Rough figures, taken from calculations and perturbed at random.

For substitutional Zn on the Al, Ga or In site at the In0.5Al0.5P/In0.5Ga0.5P(001) heterointerface (1.55 x 10^14 cm^-2), the site energy when replacing indium in the second atomic layer of In0.5Ga0.5P, with the main interface site taken as zero expected from approximate r²SCAN is 0.1 eV.
Applied to a vacancy of N next to a vacancy of Si in Si2N2O (Cmc21) (remark: v_N–v_Si can rearrange into a lower defect), approximate HSE06 gives the charge-state transition level (2+/+) under the CBM as about 6.2 eV.
The approximate r²SCAN functional places the binding energy of the complex (Sc_Hf^- + F_i^0 -> (Sc_Hf-F_i)^-, energy released on pairing) for a F–Sc defect pair (F_i–Sc_Hf) in baddeleyite-type hafnium dioxide (remark: the host may rearrange around Sc_Hf–F_i(-1); Sc_Hf–F_i can rearrange into a lower defect; the host may rearrange around F_i(0); F_i can rearrange into a lower defect) at about 0.1 eV.
For Ga migration by the interstitial mechanism in YOF (R-3m, rhombohedral, charge +1), we find the approximate r²SCAN E_m in the (0 0 1) plane to be 1.49 eV.
The approximate r²SCAN data give the substitutional impurity energy on the nitrogen site in the sixth atomic plane of GaN, referenced to the principal interface site for Sb incorporated on the N sublattice at the Al0.25Ga0.75N-on-GaN(0001) interface (2.85 x 10^14 cm^-2) as about 0.04 eV.
Turning to a La–C defect pair (La_Al–C_Al) in alpha-aluminium oxide (R-3c, #167), the approximate HSE06 binding energy of the complex (C_Al^+ + La_Al^0 -> (C_Al-La_Al)^+, energy released on pairing) amounts to 0.66 eV.
If you need the monovacancy formation energy for Al migration by the vacancy mechanism in Ni (Fm-3m, fcc, on Ni's site, paired with a vacancy of Ni), approximate r²SCAN gives about 1.7 eV.
The approximate r2SCAN+rVV10 unrelaxed work of adhesion for monolayer WSSe (S side down) on Pt3Sn(111) is 1.25 J/m^2.
The approximate HSE06 value of the metastable charge-state transition level (0/-) referenced to the VBM for F on O's site next to a vacancy of Al in rhombohedral LaAlO3 (R-3c) (remark: the host may rearrange around F_O–v_Al(0)) is 0.94 eV.
The approximate r²SCAN energy of segregation from the germanium interior to the interface for the H interstitial at the interface between Ge and the Si(111) substrate (1.95 x 10^14 cm^-2) is about -0.1 eV.
[approximate PBE0] The charge-state transition level (+/0) referenced to the VBM for a Ti–Be defect pair (Ti_Ga–Be_Ga) in β-gallia (C2/m, #12) is 1.1 eV.
Entry for the Ag (111)/Ga2O3 (010) (β-gallia type) interface: approximate r2SCAN+rVV10 with HSE06 band edges electron Schottky barrier = about 1.33 eV.
Going by approximate r2SCAN+rVV10 with HSE06 band edges, the conduction band offset E_c(ScTaO4) − E_c(PbTe) for P2/c ScTaO4(010) on Fm-3m PbTe(111) should be 2.0 eV.
System: diffusion of interstitial Be in hexagonal lanthanum(III) oxide (q=+2) (remark: The lowest form's or the saddle's largest moves, in the smaller cell and then in HSE06, add up to over 0.8 Å, so HSE06's value is less sure); functional: approximate HSE06; E_m in the (0 0 1) plane: about 1.62 eV.
Using approximate r²SCAN, we find that the binding energy of the complex (N_i^+ + N_i^+ -> (N_i-N_i)^2+, energy released on pairing) for a N–N defect pair (N_i–N_i) in 4H-silicon carbide (remark: the host may rearrange around N_i–N_i(+2); N_i can rearrange into a lower defect) is about 3.28 eV.
